Compound  Space group  Method  Result
cubic AlRuCrV  F-43m, No. 216  ML-DFT (r2SCAN)  plasma frequency 3.2 eV
orthorhombic Cu4YSb2  Pnma, No. 62  ML-DFT (r2SCAN)  plasma frequency 2.9 eV
orthorhombic RhCaSrGe  Amm2, No. 38  ML-DFT (r2SCAN)  plasma frequency 3.3 eV
orthorhombic Zn8Au3Bi  Fmmm, No. 69  ML-DFT (r2SCAN)  plasma frequency 5.7 eV
monoclinic RhLa4Si  C2/c, No. 15  ML-DFT (r2SCAN)  plasma frequency 2.1 eV
cubic PtAgSrBa  F-43m, No. 216  ML-DFT (r2SCAN)  plasma frequency 4.4 eV
Sr6Ta6Zn3TePd10  P-42m  ML-DFT (r2SCAN)  plasma frequency 2.4 eV
rhombohedral Al8FeSc3  R3m, No. 160  ML-DFT (r2SCAN)  plasma frequency 2.5 eV
NiPd6Ag  P4/mmm  ML-DFT (r2SCAN)  plasma frequency 5.4 eV
tetragonal V3C  P4/mmm, No. 123  ML-r²SCAN, from the Fermi surface  mean plasma frequency 4.1 eV
triclinic Cu5Pd4Ge  P-1, No. 2  ML-DFT (r2SCAN)  plasma frequency 5.2 eV
hexagonal Al3Cu2PtSc3  P-62m, No. 189  ML-DFT (r2SCAN)  plasma frequency 4.0 eV
monoclinic Zn2AuSc2  C2/m, No. 12  ML-DFT (r2SCAN)  plasma frequency 3.2 eV
NiPd2Cu6  C2/m  ML-PBEsol, from the Fermi surface  mean plasma frequency 5.3 eV
tetragonal AlGa4Cu3Ba2  P-4m2, No. 115  ML-DFT (r2SCAN)  plasma frequency 4.5 eV
Ti4BCS2  P-3m1  ML-DFT (r2SCAN)  plasma frequency 3.3 eV